Formula	Space group	Theory	Remark	Result
amorphous 91.3SiO₂-6Al₂O₃-2.7Y₂O₃ (mol%)	-	ML-r2SCAN with HSE06's shift	a learned potential made the glass; this method failed a lab check	estimated band gap energy by the Tauc method 6.88 eV
Pbca PdS2(001) on Fm-3m MnSe(100)	-	ML-r2SCAN+rVV10 with HSE06 band edges	-	VBM of PdS₂ relative to MnSe -0.37 eV
CrF₃	#167	ML-r2SCAN, quasi-harmonic to first order	-	average linear CTE at 300 K (r2SCAN) 18.3 ppm/K
bcc Li (100)/hcp Lu (0001) interface	-	ML-r2SCAN+rVV10	this method failed a lab check	work of separation W_sep 1.46 J/m2